Estimates for ideal, clean interfaces

formula & method & work of separation per unit area [J/m²] \\
\hline
cubic TbHg(111) on top of hexagonal Mo2GaC(0001) & estimated r2SCAN+rVV10 & 3.7 \\